Approximate values: calculated results with some random noise added.

Modelling Be_Ga or Be_In at the In0.25Ga0.75As/GaAs(001) interface (0.78×10¹⁴ atoms/cm²) with approximate r2SCAN meta-GGA, one finds that the segregation energy from bulk GaAs is -0.06 eV.
With exchange and correlation described by approximate r2SCAN meta-GGA, the segregation energy from bulk GaN for As in place of N at the interface of In0.25Ga0.75N on GaN(0001) (0.71×10¹⁴ per cm²) is -0.51 eV.
For a system consisting of Al_Ga or Al_In at the In0.5Ga0.5As/InP(001) interface (1.43×10¹⁴ atoms/cm²), the approximate HSE06 hybrid DFT segregation energy from bulk In0.5Ga0.5As is -0.11 eV.
For reference, the approximate HSE06 hybrid DFT segregation energy from bulk InP for Se in place of As or P at the interface of In0.5Al0.5As on InP(001) (1.43×10¹⁴ per cm²) is about 0.0 eV.
Q: What is the approximate HSE06 hybrid DFT interface segregation energy E_seg with respect to bulk Ge for GaAs on Ge(110) with Bi incorporated on Ge sites at the interface (1.46×10¹⁴ atoms/cm²)? A: about -0.09 eV.
For H as an interstitial at the interface of In0.5Al0.5As on In0.5Ga0.5As(001) (1.44×10¹⁴ per cm²), the segregation energy from bulk In0.5Ga0.5As at the approximate HSE06 hybrid DFT level of theory is 0.00 eV.
At the approximate r2SCAN meta-GGA level, the segregation energy from bulk InP for H as an interstitial at the interface of In0.5Ga0.5As on InP(001) (1.43×10¹⁴ per cm²) is about -0.02 eV.
Note that the approximate HSE06 hybrid DFT segregation energy from bulk Al0.25Ga0.75As for Mn_Al or Mn_Ga at the Al0.25Ga0.75As/GaAs(001) interface (1.56×10¹⁴ atoms/cm²) is 0.0 eV.
For the segregation energy from bulk In0.5Al0.5P for Sn substituting for Al, Ga or In at the In0.5Al0.5P/In0.5Ga0.5P(001) interface (0.78×10¹⁴ atoms/cm²), the approximate r2SCAN meta-GGA value is about 0.0 eV.
Method: approximate HSE06 hybrid DFT; property: segregation energy from bulk GaAs; structure: an interstitial fluorine atom at the interface of In0.25Ga0.75As grown on (001)-oriented GaAs (1.56×10¹⁴ atoms/cm²); value: about -0.17 eV.
[approximate r2SCAN meta-GGA] The segregation energy from bulk In0.25Ga0.75N for Cd in place of Ga or In at the interface of In0.25Ga0.75N on GaN(0001) (2.85×10¹⁴ per cm²) (remark: a nearly equal site gives another shift) is 0.06 eV.
